{"formula": "amorphous germanium-arsenic-tellurium-selenium (28 at.% Ge, 10 at.% As, 33 at.% Te and 29 at.% Se)", "xc": "ML-r2SCAN+rVV10", "remark": "a learned potential made the glass", "E-modulus [GPa]": 19.8}
{"formula": "ZrZnCuAu", "sg": "Fm-3m, #225", "case": "zinc diffusing interstitially, path: the easiest", "xc": "ML-r2SCAN on a learned potential's paths", "migration energy [eV]": 0.19}
{"formula": "amorphous La38Lu31Hf31 oxide", "xc": "ML-r2SCAN+rVV10", "remark": "a learned potential made the glass", "E-modulus [GPa]": 105}
{"formula": "NiTe₂/ML BiOBr", "xc": "ML-r2SCAN+rVV10", "unrelaxed W_sep [J/m^2]": 0.24}
{"formula": "C8H8O3", "sg": "P-1", "xc": "ML-r²SCAN", "ε∞ (r2SCAN)": 2.91}
{"formula": "AlAsSb (Sb fraction 0.4375)/GaAsSb (Sb fraction 0.8125) heterojunction on a (001) InP substrate", "xc": "ML-HSE06 + SOC", "remark": "this method failed a lab check", "barrier height for holes going from AlAs₀.₅₆₂₅Sb₀.₄₃₇₅ to GaAs₀.₁₈₇₅Sb₀.₈₁₂₅ [eV]": -0.82}
{"formula": "KHo₃Zr₂O₈F₂", "sg": "C2/c, #15", "case": "vacancy on the fluorine sublattice (V(F))", "xc": "ML-HSE", "remark": "further charges may be stable; 4f levels left out", "donor level (+/0) above Ev [eV]": 4.74}
{"formula": "Ni₁₆TiMo₇O₃₂", "sg": "P1, #1", "xc": "ML-r²SCAN", "heat of formation [eV per atom]": -1.58}
{"formula": "amorphous Fe38P46B10Hf6", "xc": "ML-r²SCAN", "remark": "a learned potential made the glass; the modulus is about 15% above a fully relaxed glass's", "E-modulus [GPa]": 146}
{"formula": "Cr(110)/Sb₂O₃(100) interface", "xc": "ML-r2SCAN+rVV10 with HSE06 band edges", "n-type Schottky barrier [eV]": 1.03}
{"formula": "(331)-oriented NbCr₂Si surface", "sg": "Fm-3m, #225", "xc": "ML-r²SCAN", "vacuum work function [eV]": 4.08}
{"formula": "La4Mg2Zn7Pd7", "sg": "P2/m", "xc": "ML-r²SCAN", "bulk modulus B0 [GPa]": 87}
{"formula": "Ca₃ScAuO₆", "sg": "Pnnm, #58", "case": "vacancy on the oxygen sublattice (V(O))", "xc": "ML-r2SCAN with HSE06 band edges", "remark": "further charges may be stable", "acceptor level (0/-) above Ev [eV]": 2.83}
{"formula": "Ba2RaCdNiO5", "sg": "I4/m", "xc": "ML-HSE", "estimated band gap Eg [eV]": 3.02}
{"formula": "amorphous Ti₂₄.₂Hf₇.₄La₂O₆₆.₃", "xc": "ML-r2SCAN with HSE06's shift", "remark": "a learned potential made the glass; this method failed a lab check", "estimated Tauc optical gap [eV]": 4.13}
{"formula": "(110)-oriented In₂F₃ surface", "sg": "C2/m, #12", "case": "from the bulk band edges", "xc": "ML-HSE", "VBM depth below vacuum [eV]": 5.14}
{"formula": "BaO(100) [Fm-3m] on a SbI₃(10-11) [R-3] substrate", "xc": "ML-r2SCAN+rVV10", "remark": "this method failed a lab check", "ideal work of separation (W_sep) [J/m^2]": 0.36}
{"formula": "Li₁₂Sc₁₃In₁₁Cu₄", "sg": "P4/mmm, #123", "xc": "ML-r²SCAN", "heat of formation [eV per atom]": -0.36}
{"formula": "Sb(0001)/BaO-ended BaZrO₃(001) interface", "xc": "ML-r2SCAN+rVV10", "remark": "this method failed a lab check", "separation work [J/m^2]": 0.31}
{"formula": "Mg₂MnO₂(TiO₃)", "sg": "C2/m, #12", "xc": "ML-r2SCAN+U and HSE06", "static dielectric constant κ": 16.7}
{"formula": "Y(0001)/V-ended VB₂(0001) interface", "xc": "ML-r2SCAN+rVV10", "remark": "this method failed a lab check", "separation work [J/m^2]": 3.43}
{"formula": "amorphous Al₂₄.₈Mg₆.₅La₆.₁Si₃.₃O₅₉.₃", "xc": "ML-HSE", "remark": "a learned potential made the glass", "estimated E_gap (incl. tail states) [eV]": 5.25}
{"formula": "SrTa₂O₆(100) [Pnma] on a PbS(100) [Fm-3m] substrate", "xc": "ML-r2SCAN+rVV10", "remark": "this method failed a lab check", "ideal work of separation (W_sep) [J/m^2]": 0.55}
{"formula": "NPtRh", "sg": "P4/nmm", "xc": "ML-r²SCAN", "bulk modulus B0 [GPa]": 267}
{"formula": "SrCa₂PbSe₄", "sg": "P2/m, #10", "xc": "ML-r2SCAN and r2SCAN+rVV10", "high-frequency dielectric constant ε∞": 6.19}
{"formula": "Au", "sg": "Fm-3m, #225", "case": "dilute-limit O incorporation", "xc": "ML-r²SCAN", "ΔH_sol (elemental solute reference) [eV]": 1.18}
{"formula": "Cu₃Au(111)/ML GeSe", "xc": "ML-r2SCAN+rVV10", "unrelaxed W_sep [J/m^2]": 1.06}
{"formula": "amorphous In32Zn33Co21Sn14 oxide", "xc": "ML-r²SCAN", "remark": "a learned potential made the glass", "static relative permittivity": 14.9}
{"formula": "GaAsP (P fraction 0.125)/Al₀.₈₇₅Ga₀.₁₂₅As₀.₈₇₅P₀.₀₆₂₅Sb₀.₀₆₂₅ heterojunction on a (001) GaP substrate", "xc": "ML-HSE06 + SOC", "remark": "this method failed a lab check", "barrier height for electrons going from GaAs₀.₈₇₅P₀.₁₂₅ to Al₀.₈₇₅Ga₀.₁₂₅As₀.₈₇₅P₀.₀₆₂₅Sb₀.₀₆₂₅ [eV]": -0.48}
{"formula": "Cu(111)/BaO(110) interface", "xc": "ML-r2SCAN+rVV10 with HSE06 band edges", "n-type Schottky barrier [eV]": 0.96}
{"formula": "NbN(100)/ML WSi₂N₄", "xc": "ML-r2SCAN+rVV10 with HSE06 band edges", "remark": "this method failed a lab check", "n-type Schottky barrier [eV]": 0.07}
{"formula": "Ho₂MgGe₂", "sg": "P4/mbm, #127", "xc": "ML-r²SCAN", "electron-phonon resistivity at 300 K [uOhm cm]": 33.9}